To the reader: each result here is what a machine-learned model estimates the named functional would give, not a calculation or measurement. Some random noise has been added.

For the binding energy (positive if they attract) (between neutral defects) for Pd on Al's site next to interstitial S in rhombohedral LaAlO3 (R-3c), the ML-HSE value is about 1.5 eV.
The ML-HSE number for the binding energy (positive if they attract) (between neutral defects) of Mo on C's site next to interstitial Zn in C (Fd-3m) is 4.5 eV.
For a defect pair of a ruthenium-for-boron substitution and the iron interstitial ($\mathrm{Ru_{B}}$–$\mathrm{Fe_{i}}$) in hexagonal boron nitride, ML-HSE gives the pair binding energy (neutral defects, energy released on pairing) as 2.6 eV.
ML-HSE pairing energy (neutral pair from neutral constituents, isolated defects minus complex) for a Ce vacancy paired with a Cr interstitial in ceria (CeO₂): 6.28 eV.
The ML-HSE value of the complex binding energy (neutral defects, isolated defects minus complex) for a silicon dopant on an oxygen site complexed with a silver interstitial in corundum (aluminium oxide) is 4.6 eV.
Here the E_bind (positive means attraction) for neutral pair from neutral constituents for Sr on Ga's site next to interstitial Zn in zinc-blende GaP (F-43m) is given by ML-HSE as 2.5 eV.
